Predictions of a model fitted to DFT for real and hypothetical materials (not simulated directly)

amorphous 28.2Ta2O5·42.3TiO2·29.5SiO2 was studied in ML-r2SCAN meta-GGA (remark: a learned potential made the glass), where its energy of formation equals -2.9 eV/atom.
NbH29C26SO5 (P21) was studied in ML-r2SCAN+rVV10, where its electron effective mass equals 18 m_e.
tetragonal CdLi2GeO4 (I-4, tetragonal) was studied in ML-r2SCAN meta-GGA, where its lattice contribution to the thermal conductivity at room temperature (directional average, single isotope per element, r2SCAN + BTE) equals 8 W/m·K.
P3221 SiO2(10-10) on Pmmn Cu3Al(100) was studied in ML-r2SCAN+rVV10 (remark: this method failed a lab check), where its ideal work of separation (W_sep) equals 2.5 J/m².
A (11-2)-oriented surface of monoclinic NbAlCaO5 (C2/c, monoclinic) was studied in ML-r2SCAN meta-GGA, where its surface energy equals 1.1 J/m².
cubic Sn4NaS8 (F-43m, cubic) was studied in ML-r2SCAN+rVV10, where its G equals 13 GPa.
monoclinic Na3Rb3Si2O7 (P21/c, monoclinic) (300 K) was studied in ML-r2SCAN meta-GGA, where its lattice contribution to thermal conductivity in the isotopically pure limit equals 1.1 W/m·K.
A (001)-oriented surface of tetragonal CaBaO2 (P4/nmm, tetragonal) was studied in ML-r2SCAN meta-GGA, where its surface energy equals 0.5 J/m².